Surrogate-model predictions

Crystal	Space group	Case	Method	Remark	Result
SiC	F-43m	Nb migration by the interstitial mechanism, 3C, charge +2	ML-predicted HSE06	-	migration energy 2.18 eV
monoclinic HfO2	-	nearest-neighbour pair of one Ni atom in an interstitial position and the H interstitial	ML-HSE06	-	binding energy (attraction positive) for H_i(-1) + Ni_i(-1) → H_i–Ni_i(-2) 0.22 eV
alpha-Al2O3	R-3c	Cl on O's site next to K on Al's site	estimated HSE06	shallow levels aren't counted	0/-1 level relative to the VBM 1.71 eV